Machine-learning estimates, not calculations

At the ML-predicted r²SCAN+rVV10 level, F-43m InP(100) on F-43m TiNiSn(100) shows a work of separation of 3 J/m².
According to ML-predicted r²SCAN+rVV10, CoSi(100) with a LaCu₂(101̄1) overlayer has a work of separation of 2.8 J/m².
According to ML-predicted r²SCAN+rVV10, NaMgAs(001) with an YVO₄(110) overlayer has a work of separation of 0.5 J/m².
At the ML-predicted r²SCAN+rVV10 level, PtCoO₂(112̄0) with an YCo₅(101̄0) overlayer shows a work of separation of 3.2 J/m².
According to ML-predicted r²SCAN+rVV10, NiAl(110) on Pd-terminated PdCoO₂(0001) (remark: this method has passed no lab check, and failed one on pairs that react) has a work of separation of 4.8 J/m².
According to ML-predicted r²SCAN+rVV10, YMg(110) with a ScB₁₂(110) overlayer has a work of separation of 4 J/m².
According to ML-predicted r²SCAN+rVV10, SrPd₂(110) with a Ta₂C(0001) overlayer has a work of separation of 3.6 J/m².
At the ML-predicted r²SCAN+rVV10 level, R-3m Pt3Te4(0001) on P63/mmc ScTe(10-13) shows a work of separation of 1.4 J/m².